Fdd2 Sr3As4(110) on P4/nmm LaOF(001) by ML-r2SCAN+rVV10 with HSE06 band edges -> VBO (Sr₃As₄ relative to LaOF) 3.0 eV
YSF(0001)/GaSb(110) heterojunction by ML-r2SCAN+rVV10 with HSE06 band edges -> VBO (YSF relative to GaSb) -2.6 eV
Te(101̄0)/SrBi₂Ta₂O₉(100) heterojunction by ML-r2SCAN+rVV10 with HSE06 band edges -> VBO (Te relative to SrBi₂Ta₂O₉) 3.2 eV
SrBi₂O₄(100)/Cu₂SnS₃(010) heterojunction by ML-r2SCAN+rVV10 with HSE06 band edges -> VBO (SrBi₂O₄ relative to Cu₂SnS₃) -1.5 eV
PbTe(100)/PrN(100) heterojunction by ML-r2SCAN+rVV10 with HSE06 band edges (remark: 4f levels left out) -> VBO (PbTe relative to PrN) -0.1 eV
cubic La₂O₃(110)/Sc₂S₃(001) heterojunction by ML-r2SCAN+rVV10 with HSE06 band edges -> VBO (La₂O₃ relative to Sc₂S₃) -1.6 eV
PbSe(100)/Si(110) heterojunction, fit 2 by ML-r2SCAN+rVV10 with HSE06 band edges -> VBO (PbSe relative to Si) 0.2 eV
Ge₂ON₂(100)/InGa₃N₄(010) [wurtzite (11-20)] heterojunction by ML-r2SCAN+rVV10 with HSE06 band edges -> VBO (Ge₂ON₂ relative to InGa₃N₄) -1.2 eV
Cmc21 SrBi2Ta2O9(100) on Cmce BaSiN2(010) by ML-r2SCAN+rVV10 with HSE06 band edges -> VBO (SrBi₂Ta₂O₉ relative to BaSiN₂) -3.1 eV
P42/n Ag4SiO4(101) on P63/m Sr3GaN3(10-11) by ML-r2SCAN+rVV10 with HSE06 band edges -> VBO (Ag₄SiO₄ relative to Sr₃GaN₃) -0.8 eV
LiF(100)/Sm₂O₂Se(0001) heterojunction by ML-r2SCAN+rVV10 with HSE06 band edges (remark: 4f levels left out) -> VBO (LiF relative to Sm₂O₂Se) -5.0 eV
Pb₂ZrTiO₆(100) [perovskite (110)]/CaBi₇(011) (Imma) heterojunction by ML-r2SCAN+rVV10 with HSE06 band edges -> VBO (Pb₂ZrTiO₆ relative to CaBi₇) -2.4 eV